Estimates, from a fitted model

SrBi2Pd (space group Pnma) — ML-estimated Debye temperature: 147 K